Surrogate-model predictions

formula	method	remark	work of separation [J/m²]
hexagonal Hf$_5$Al$_3$N(10$\bar{1}$1) on top of orthorhombic AlTaO$_4$(010)	ML-r²SCAN+rVV10	this method failed a lab check: work of separation	1.99
R-3m Bi4Se3(0001) on F-43m InP(111)A	ML-r²SCAN+rVV10	this method failed a lab check: work of separation	0.47
monoclinic Ni$_3$Sn$_4$(001) on top of oP$_{10}$-CrB$_4$(100)	ML-r²SCAN+rVV10	-	3.51
cubic CuI(111)B on top of rhombohedral Sb$_2$TeSe$_2$(0001)	ML-r²SCAN+rVV10	-	0.28
P42/mnm RuIn3(101) on P41212 SiO2(100)	ML-r²SCAN+rVV10	-	2.46
inverse perovskite Ti$_3$InN(100) on top of rhombohedral KYS$_2$(10$\bar{1}$4)	ML-r²SCAN+rVV10	this method failed a lab check: work of separation	1.29
P4/mmm FePt(101) on P-3m1 CaZn2As2(0001)	ML-r²SCAN+rVV10	this method failed a lab check: work of separation	1.74
P-3m1 Sb2Te(0001) on R-3m PtCoO2(0001)	ML-r²SCAN+rVV10	-	3.06
tetragonal Pd$_4$S(110) on top of CrB-type NiB(010)	ML-r²SCAN+rVV10	-	3.65
cubic NbO(100) on top of half-Heusler TaRuSb(110)	ML-r²SCAN+rVV10	this method failed a lab check: work of separation	3.26
tetragonal Ca$_2$ZnN$_2$(001) on top of orthorhombic GeAsSe(001)	ML-r²SCAN+rVV10	-	0.53
P-31c Ti3O(0001) on Fm-3m PrN(100)	ML-r²SCAN+rVV10	this method failed a lab check: work of separation	2.7
Fm-3m ScAs(100) on P-43n Ag3PO4(100)	ML-r²SCAN+rVV10	this method failed a lab check: work of separation	1.61
orthorhombic Cu$_2$GeTe$_3$(010) on top of orthorhombic SiSe$_2$(110)	ML-r²SCAN+rVV10	this method failed a lab check: work of separation	0.25
orthorhombic Cu$_2$SnTe$_3$(121) on top of CsCl-type TiRe(110)	ML-r²SCAN+rVV10	-	2.75
cubic TmMg(100) on top of cubic YbHg(100)	ML-r²SCAN+rVV10	-	2.83
cubic VN(100) on top of tetragonal TaMoN(001)	ML-r²SCAN+rVV10	-	1.45
cubic LaCd(100) on top of cubic CoSi(100)	ML-r²SCAN+rVV10	-	3.07
hexagonal MgTe(10$\bar{1}$0) on top of cubic KCl(100)	ML-r²SCAN+rVV10	-	0.32
rhombohedral LaCuO$_2$(01$\bar{1}$2) on top of orthorhombic Bi$_2$O$_2$S(110)	ML-r²SCAN+rVV10	-	0.96
TiAl-ended Ti$_3$AlN(111)/Sc(0001) interface	ML-r²SCAN+rVV10	this method has passed no lab check, and failed one on pairs that react	3.38
CsCl-type VTc(111) on top of cubic FeNi$_3$(111)	ML-r²SCAN+rVV10	-	4.63
β-DyH$_2$(111) on top of cubic Fe$_4$N(111)	ML-r²SCAN+rVV10	-	2.69
P213 CoSi(100) on I-4 ZnIn2Te4(100)	ML-r²SCAN+rVV10	this method failed a lab check: work of separation	0.96